Machine-learning estimates, not calculations

Task: estimate the surrogate DFT-r2SCAN result for V_{O}-mediated P_{O} diffusion in corundum aluminium oxide (#167) (neutral charge state).
Answer: migration barrier 3.72 eV

Task: estimate the ML-DFT-r2SCAN result for diffusion of interstitial C in α-quartz germanium oxide (#152) (4+ charge state).
Answer: migration barrier 1.32 eV